ML-DFT-r2SCAN predicts that Si₅Ag₃P₃N₃ (I4̄3m, cubic) (remark: without LO-TO splitting) has a top zone-centre optical mode of 843 cm-1.

ML-DFT-HSE06 predicts that Ga on the Zn site in NaZn₂GaO₄ (I4̄2m, tetragonal) (remark: further charges may be stable) has a trap level Et − Ev (0/1+) of 3.2 eV.

ML-r²SCAN+rVV10 predicts that Ta(110) on top of N-terminated Ta₂N(112̄1) (remark: this method failed a lab check) has a work of separation (WoS) of 4.3 J/m2.

ML-DFT-HSE06 gives the (102) surface plane of LaTeCl (P4/nmm, tetragonal) (from the bulk band edges) an ionization potential (IP) of 5.2 eV.

ML-DFT-r2SCAN predicts that the (110) surface plane of CaS₂ (I4/mmm, tetragonal) (from the bulk band edges) has an ionization potential (IP) of 4.4 eV.

ML-HSE06 + spin-orbit coupling predicts that the junction between Al₀.₅Ga₀.₅As and Al₀.₃₁₂₅Ga₀.₆₈₇₅As on a (001) Si₀.₅Ge₀.₅ substrate (remark: this method failed a lab check) has a valence band offset Ev(first layer) − Ev(second layer) of -0.1 eV.

ML-DFT-r2SCAN predicts that Sc₂Hf₅O₁₃ (R3, rhombohedral) has an electron band mass of 6 mₑ.

ML-r²SCAN on a learned potential's paths gives C vacancy hopping in La₃₅V₅Si₁₆C₂₄ (P4mm, tetragonal) (path: the easiest) a diffusion barrier of 2.3 eV.